ML estimates for known or invented materials (not simulated directly)

cesium potassium indium arsenide Cs2KInAs2 [#72], (121) face by ML-r2SCAN+rVV10 -> E_surf 0.33 J m⁻²
scandium ytterbium telluride ScYbTe3 [#63], (011) face by ML-r2SCAN+rVV10 -> E_surf 0.53 J m⁻²
lanthanum iridium boride LaIrB2 [#38], (211) face by ML-r2SCAN meta-GGA -> E_surf 1.30 J m⁻²
(110)-oriented calcium pyroniobate surface [#227] by ML-r2SCAN+rVV10 -> E_surf 1.53 J m⁻²